Si22.8B9.4Ca4O63.8 glass was studied in ML-r2SCAN+rVV10 (remark: a learned potential made the glass), where its Young's modulus of elasticity equals 54 GPa.
B26.4Ti11.3O62.3 glass was studied in ML-r2SCAN+rVV10 (remark: a learned potential made the glass), where its Young's modulus of elasticity equals 51.5 GPa.
Within ML-r2SCAN+rVV10, Si26.3B7.1Zr2.1O58.7N5.8 glass (remark: a learned potential made the glass) is found to have a Young's modulus of elasticity of 66 GPa.
Within ML-r2SCAN+rVV10, amorphous Ge17In5Se78 (remark: a learned potential made the glass) is found to have a Young's modulus of elasticity of 14.5 GPa.
Within ML-r2SCAN+rVV10, amorphous Sb75Zn10In9P6 oxide (remark: a learned potential made the glass) is found to have a Young's modulus of elasticity of 81 GPa.
amorphous Si58Mg37Co5 oxide was studied in ML-r2SCAN+rVV10 (remark: a learned potential made the glass), where its Young's modulus of elasticity equals 87 GPa.
Within ML-r2SCAN+rVV10, SiB3N0.762 glass (2.272 g/cc) (remark: a learned potential made the glass) is found to have a Young's modulus of elasticity of 190 GPa.
Within ML-r2SCAN+rVV10, amorphous Ti–P–O–N (35.7 at.% Ti, 2.3 at.% P, 31.6 at.% O and 30.4 at.% N) (remark: a learned potential made the glass) is found to have a Young's modulus of elasticity of 158 GPa.
Within ML-r2SCAN+rVV10, amorphous Al34W27Zn21B18 oxide (remark: a learned potential made the glass) is found to have a Young's modulus of elasticity of 63 GPa.
Within ML-r2SCAN+rVV10, Al14.1Si13.3Ca7.1K7.1O58.4 glass (remark: a learned potential made the glass) is found to have a Young's modulus of elasticity of 64 GPa.
Within ML-r2SCAN+rVV10, aluminum-nitrogen-hydrogen glass (48 at.% Al, 44 at.% N and 8 at.% H, 2.484 g/cc) (remark: a learned potential made the glass) is found to have a Young's modulus of elasticity of 229 GPa.
Si28La8.4O54.1N9.6 glass was studied in ML-r2SCAN+rVV10 (remark: a learned potential made the glass), where its Young's modulus of elasticity equals 85 GPa.
Within ML-r2SCAN+rVV10, germanium-tellurium-selenium glass (33 at.% Ge, 25 at.% Te and 42 at.% Se) (remark: a learned potential made the glass) is found to have a Young's modulus of elasticity of 18.7 GPa.
Zr27.8Zn3.5Te2.1Sc1.4O65.3 glass was studied in ML-r2SCAN+rVV10 (remark: a learned potential made the glass), where its Young's modulus of elasticity equals 129 GPa.
amorphous La58B32Co10 oxide was studied in ML-r2SCAN+rVV10 (remark: a learned potential made the glass), where its Young's modulus of elasticity equals 73 GPa.
amorphous Si91Au9 oxide was studied in ML-r2SCAN+rVV10 (remark: a learned potential made the glass), where its Young's modulus of elasticity equals 66 GPa.